# Output of a DFT surrogate for materials that may not exist (not simulated directly)

ML-r2SCAN+rVV10 gives AlBa3LiSb2Se2 (P2/m, No. 10) (temp. 300 K) a ρc_v of 1.22 MJ/(m³ K). ML-r2SCAN gives Na2Te (Fm-3m) (at 300 K) a ρc_v of 1.27 MJ/(m³ K). ML-r2SCAN+U gives Cr2SiO4 (Pnma, No. 62) (temp. 300 K) a ρc_v of 2.56 MJ/(m³ K). ML-r2SCAN predicts that Ti6Rb2O13 (C2, No. 5) (temp. 300 K) has a ρc_v of 2.42 MJ/(m³ K).